Learned estimates of DFT results for materials that may not exist.

With ML-r2SCAN+rVV10 with HSE06 band edges, we obtain for Fm-3m SrCl2(111) on P-3m1 SrMg2As2(0001) a valence-band edge of SrCl2 above that of SrMg2As2 of -4.2 eV.
Calculations on the (112) surface of K2Al2Si3O10 (I4/mmm) with ML-r2SCAN+U yield an ionization potential of 5.3 eV.
With ML-r2SCAN+rVV10, we obtain for two-layer V2S (remark: this method failed a lab check) an interfacial work of separation of 0.52 J m-2.
Calculations on tetragonal Ba4Y3Lu3Te9 (I4/mmm) with ML-r2SCAN+rVV10 yield a predicted E_gap of 0.0 eV.
Calculations on orthorhombic RaLi4Cu2PN5 (Cmc21) with ML-r²SCAN yield an orientation-averaged linear expansion coefficient α(300 K) of 14 ppm/°C.
With ML-r2SCAN+U, we obtain for the (0001) facet of trigonal InCrWO6 (P-31c) an ionization potential of 6.3 eV.
Calculations on monoclinic La2AgAl2 (C2/m) with ML-r²SCAN yield a predicted E_gap of 0.0 eV.
With ML-r²SCAN, we obtain for Na8TiAs4 (Fd-3m) (at 300 K) a lattice thermal conductivity κ_pure of isotopically pure material of 1.4 W/(m K).